# Learned estimates of DFT results for real and hypothetical materials (not calculations)

[ML-r2SCAN shifted to the HSE06 gap] Ba3Dy4LuVO13 (space group I41/a, No. 88): ordinary index n_o at 589 nm (E ⊥ c) = 2.1
[ML-r2SCAN shifted to the HSE06 gap] Ba2MgSi6O6N6 (space group R-3, No. 148): ordinary index n_o at 589 nm (E ⊥ c) = 1.9
[ML-r2SCAN shifted to the HSE06 gap+SOC] Na2Pb(SeO3)2 (space group R-3m, No. 166): ordinary index n_o at 589 nm (E ⊥ c) = 2.0
[ML-r2SCAN+rVV10 shifted to the HSE06 gap] GaGeCBr6 (space group P312, No. 149): ordinary index n_o at 589 nm (E ⊥ c) = 2.3
[ML-r2SCAN+U shifted to the HSE06 gap] Si2TiFeO6 (space group I4mm): ordinary index n_o at 589 nm (E ⊥ c) = 1.9
[ML-r2SCAN shifted to the HSE06 gap] Ba4Zr3O10 (space group I4/mmm, No. 139): ordinary index n_o at 589 nm (E ⊥ c) = 2.0
[ML-r2SCAN+rVV10 shifted to the HSE06 gap] BaRa2Tl6Te6 (space group P312, No. 149): ordinary index n_o at 589 nm (E ⊥ c) = 3.8
[ML-r2SCAN shifted to the HSE06 gap] BaPtSO6 (space group P312): ordinary index n_o at 589 nm (E ⊥ c) = 2.1
[ML-r2SCAN+rVV10 shifted to the HSE06 gap] Na3Ca2I2Cl5 (space group I4/mmm, No. 139): ordinary index n_o at 589 nm (E ⊥ c) = 1.8
[ML-r2SCAN shifted to the HSE06 gap+SOC] Ca4Pb8Br3Cl21 (space group R-3m, No. 166): ordinary index n_o at 589 nm (E ⊥ c) = 2.1
[ML-r2SCAN+U shifted to the HSE06 gap] PdSn3O8 (space group I-4): ordinary index n_o at 589 nm (E ⊥ c) = 2.3
[ML-r2SCAN+U shifted to the HSE06 gap] Fe5O8 (space group P4mm): ordinary index n_o at 589 nm (E ⊥ c) = 2.6
[ML-r2SCAN shifted to the HSE06 gap] K2AmAtO6 (space group R-3): ordinary index n_o at 589 nm (E ⊥ c) = 3.3
[ML-r2SCAN+rVV10 shifted to the HSE06 gap] Ba4HfSb4 (space group P42/nmc, No. 137): ordinary index n_o at 589 nm (E ⊥ c) = 3.6
[ML-r2SCAN shifted to the HSE06 gap] Zn2Ti3O8 (space group R-3m, No. 166): ordinary index n_o at 589 nm (E ⊥ c) = 2.3
[ML-r2SCAN shifted to the HSE06 gap] La2NaCuO2Te2 (space group P-4m2, No. 115): ordinary index n_o at 589 nm (E ⊥ c) = 2.7
[ML-r2SCAN+rVV10 shifted to the HSE06 gap] BaCd2Br6 (space group R-3m, No. 166): ordinary index n_o at 589 nm (E ⊥ c) = 1.9
[ML-r2SCAN+rVV10 shifted to the HSE06 gap] KAs4Se6Cl (space group P6/mmm, No. 191): ordinary index n_o at 589 nm (E ⊥ c) = 4.2
[ML-r2SCAN shifted to the HSE06 gap+SOC] Pb3GeBr8 (space group R-3m, No. 166): ordinary index n_o at 589 nm (E ⊥ c) = 2.5
[ML-r2SCAN shifted to the HSE06 gap+SOC] Sr3B2WO9 (space group P-3c1, No. 165): ordinary index n_o at 589 nm (E ⊥ c) = 1.9
[ML-r2SCAN+U+rVV10 shifted to the HSE06 gap] Rb3Na3MgBr8 (space group R-3m, No. 166): ordinary index n_o at 589 nm (E ⊥ c) = 1.7
[ML-r2SCAN shifted to the HSE06 gap+SOC] Tl3Ca2I2Cl5 (space group I4/mmm, No. 139): ordinary index n_o at 589 nm (E ⊥ c) = 2.1
[ML-r2SCAN+U shifted to the HSE06 gap] MgNiF6 (space group R-3m, No. 166): ordinary index n_o at 589 nm (E ⊥ c) = 1.8
[ML-r2SCAN shifted to the HSE06 gap] Be3AlSbO7 (space group I4mm, No. 107): ordinary index n_o at 589 nm (E ⊥ c) = 1.8